Estimated by a model fitted to DFT

estimated r2SCAN+rVV10 predicts that Pm-3m HoRh(111) on Cmcm Gd3NbO7(111) (remark: this method failed a lab check: work of separation) has a work of separation of 2.09 J/m².

estimated r2SCAN+rVV10 predicts that YB6 (110) (Pm-3m)/Nb3Se4 (10-10) (P63/m) has a work of separation of 1.86 J/m².

estimated r2SCAN+rVV10 predicts that VTc (111) (Pm-3m)/PtSn (10-10) (P63/mmc) has a work of separation of 3.1 J/m².

estimated r2SCAN+rVV10 gives Ir (100) (Fm-3m)/Nb3Ge (100) (Pm-3n) a work of separation of 5.25 J/m².

estimated r2SCAN+rVV10 predicts that R-3m Bi(01-12) on P63/mmc InSe(0001) (remark: this method failed a lab check: work of separation) has a work of separation of 0.24 J/m².

estimated r2SCAN+rVV10 predicts that P-3m1 SiTe2(0001) on P63/mmc Os(0001) has a work of separation of 2.09 J/m².

estimated r2SCAN+rVV10 predicts that Bi2Se3 (0001) (R-3m)/CaAgP (10-10) (P-62m) has a work of separation of 0.77 J/m².

estimated r2SCAN+rVV10 predicts that BeSe (111)A (F-43m)/ZrO2 (101) (P42/nmc) has a work of separation of 1.79 J/m².

estimated r2SCAN+rVV10 gives InF3 (01-12) (R-3c)/InGaO3 (0001) (P63/mmc) a work of separation of 1.4 J/m².

estimated r2SCAN+rVV10 gives MoO2 (001) (P42/mnm)/HfIr3 (100) (Pm-3m) a work of separation of 2.99 J/m².

estimated r2SCAN+rVV10 predicts that Zr2Se (100) (Pnnm)/Au (100) (Fm-3m) has a work of separation of 2.24 J/m².

estimated r2SCAN+rVV10 gives RbNdSe2 (10-14) (R-3m)/AgAlS2 (110) (I-42d) a work of separation of 0.55 J/m².